Estimates, from a fitted model

ML-estimated compression modulus [GPa]
Sr₂ReO₄ (strontium rhenium oxide) is 140
cubic intermetallic Cs₀.₂Na₀.₈ [Im3̄m] is 4.4
intermetallic Y₀.₈₉Zr₀.₁₁ is 43
ZrAs₂O₇ is 74
YbP₂Ru₂ is 140
Sc₀.₉Zr₀.₃F₃.₁ (scandium zirconium fluoride) is 73
Ag₃B₃AsH₃O₉ is 53
In0.3773Pd0.1617Ta3Mo4 [P63/m] is 230
Sr2Cu2NiMo2O2 is 100
YPPd₃ is 140
RbMnCl₄ (rubidium manganese chloride) is 16
SrN₁.₇Br₀.₃O₆ is 35
Sc₆InAgTe₁₁ (scandium indium silver telluride) is 45
Na3ScCl6 is 20
PtB₂ (platinum boride) is 270
intermetallic Y₀.₉₇Ho₀.₀₃ is 41